Approximate values: calculated results with some random noise added.

Approximate r2SCAN meta-GGA puts the E_seg (relative to bulk Si0.5Ge0.5) for Si0.5Ge0.5 on (001) Si with Al substitution for either Ge or Si at the interface (0.84×10¹⁴ cm⁻²) (remark: the alloy is an ordered stand-in) at about 0.0 eV.
For reference, the approximate r2SCAN meta-GGA E_seg (relative to bulk GaAs) for Si incorporated on Ga or In sites at the In0.25Ga0.75As/GaAs(001) heterojunction interface (1.56×10¹⁴ cm⁻²) is about 0.0 eV.
Turning to Si0.75Ge0.25 on (001) Si with Te substitution for either Ge or Si at the interface (0.84×10¹⁴ cm⁻²) (remark: the alloy is an ordered stand-in), the approximate r2SCAN meta-GGA E_seg (relative to bulk Si0.75Ge0.25) amounts to about 0.0 eV.
Question: For B in place of Ga or In at the interface of In0.25Ga0.75N on GaN(0001) (0.71×10¹⁴ per cm²), what is the E_seg (relative to bulk In0.25Ga0.75N) in approximate r2SCAN meta-GGA? Answer: 0.1 eV.
The approximate r2SCAN meta-GGA value of the segregation energy from bulk Si for Si0.75Ge0.25 on (110) Si with Ga substitution for either Ge or Si at the interface (0.6×10¹⁴ cm⁻²) (remark: the alloy is an ordered stand-in) is -0.12 eV.
Applied to the Si0.75Ge0.25/Si(110) interface containing Cu interstitials (1.19×10¹⁴ cm⁻²) (remark: the alloy is an ordered stand-in), approximate HSE06 hybrid DFT gives the segregation energy from bulk Si as about 0.06 eV.
Approximate r2SCAN meta-GGA E_seg (relative to bulk In0.25Ga0.75As) for N in place of As at the interface of In0.25Ga0.75As on GaAs(001) (1.56×10¹⁴ per cm²): 0.06 eV.
In this work, the segregation energy from bulk Ge for substitutional Pb on Ge or Si sites at the Si0.5Ge0.5/Ge(001) interface (0.78×10¹⁴ cm⁻²) (remark: the alloy is an ordered stand-in) at the approximate r2SCAN meta-GGA level is about 0.04 eV.
The E_seg (relative to bulk Al0.5Ga0.5As) for Sn incorporated on Al or Ga sites at the Al0.5Ga0.5As/GaAs(001) heterojunction interface (0.78×10¹⁴ cm⁻²), according to approximate r2SCAN meta-GGA, is 0.08 eV.
The E_seg (relative to bulk Si0.5Ge0.5) obtained with approximate r2SCAN meta-GGA for the Si0.5Ge0.5/Si(110) interface containing F interstitials (0.6×10¹⁴ cm⁻²) (remark: the alloy is an ordered stand-in) is about 0.05 eV.
When the Bi-on-P substitutional defect at the interface of In0.5Al0.5P on (001)-oriented In0.5Ga0.5P (0.78×10¹⁴ cm⁻²) is treated with approximate r2SCAN meta-GGA, the E_seg (relative to bulk In0.5Ga0.5P) is about -0.06 eV.
Going by approximate r2SCAN meta-GGA, the E_seg (relative to bulk In0.5Ga0.5As) for Fe in place of Ga or In at the interface of In0.5Ga0.5As on InP(001) (1.43×10¹⁴ per cm²) should be about -0.14 eV.
The predicted E_seg (relative to bulk GaAs) for Cd incorporated on Al or Ga sites at the Al0.5Ga0.5As/GaAs(001) heterojunction interface (0.78×10¹⁴ cm⁻²), using approximate r2SCAN meta-GGA, is about 0.03 eV.
[approximate r2SCAN meta-GGA] The E_seg (relative to bulk GaAs) for the GaAs/Ge(001) interface containing O interstitials (1.55×10¹⁴ cm⁻²) (remark: a nearly equal site gives another shift) is -0.63 eV.
Evaluating the E_seg (relative to bulk In0.5Ga0.5As) for Mg_Al, Mg_Ga or Mg_In at the In0.5Al0.5As/In0.5Ga0.5As(001) interface (0.72×10¹⁴ cm⁻²) with approximate r2SCAN meta-GGA gives 0.04 eV.
At the approximate r2SCAN meta-GGA level, the E_seg (relative to bulk GaAs) for an interstitial fluorine atom at the interface of AlAs grown on (001)-oriented GaAs (1.56×10¹⁴ cm⁻²) is -0.80 eV.
Here the E_seg (relative to bulk In0.5Ga0.5As) for an interstitial copper atom at the interface of In0.5Ga0.5As grown on (001)-oriented InP (1.43×10¹⁴ cm⁻²) is given by approximate HSE06 hybrid DFT as 0.12 eV.
